Surrogate-model predictions

Formula, Symmetry, System, Functional, Remark, Result
polar orthorhombic HfO2, -, "Y_Hf substitution next to an extra, interstitial F atom", ML-predicted HSE06, shallow levels aren't counted, transition level above valence band (-1/-2) 1.4 eV
α-Al2O3, R-3c, Si_Al-Cu_i pair, ML-HSE06, shallow levels aren't counted, +4/+3 level relative to the VBM 0.43 eV
diamond cubic Si, Fd-3m, "interstitial Na next to interstitial vanadium (V, which isn't a vacancy)", ML-predicted HSE, shallow levels aren't counted, ε(+1/0) − E_v 0.92 eV
4H-SiC, -, Cl_C-Hf_Si pair, estimated HSE06, shallow levels aren't counted, "+3/+2 level, VBM-referenced 1.75 eV"
HfZrO4, Pc, "complex of As substituting for Zr and Ta substituting for Hf at nearest-neighbour separation, an ordered alloy", surrogate HSE06, shallow levels aren't counted, "-3/-4 level, VBM-referenced 5.34 eV"
HfSiO4, I41/amd, O on Hf's site next to Sn on Hf's site, estimated HSE06, shallow levels aren't counted, transition level above valence band (0/-1) 3.37 eV
β-Si3N4, -, Hf_Si-Te_N pair, ML-predicted HSE06, shallow levels aren't counted, location of ε(+3/+2) above the valence band edge 0.2 eV
alpha-GaN, -, single Y atom replacing Ga paired with Mn at a site normally held by Ga at nearest-neighbour distance, ML-estimated HSE06, shallow levels aren't counted, 0/-1 thermodynamic level (from VBM) 1.76 eV
monoclinic Ga2O3, -, selenium in place of one oxygen atom paired with interstitial iron, estimated HSE06, shallow levels aren't counted, transition level above valence band (+2/+1) 2.16 eV
wurtzite AlN, P63mc, complex of boron on the aluminum site and a sodium interstitial, ML-HSE06, shallow levels aren't counted, thermodynamic +1/-1 level above the valence band 5.2 eV
monoclinic ZrO2, -, complex of calcium replacing a zirconium atom and substitutional iron on the zirconium sublattice, surrogate HSE06, shallow levels aren't counted, ε(0/-1) referenced to the valence band edge 1.15 eV
α-quartz SiO2, P3221, complex of a vacant O site and a H_i interstitial, ML-predicted HSE06, shallow levels aren't counted, thermodynamic +1/0 level above the valence band 5.48 eV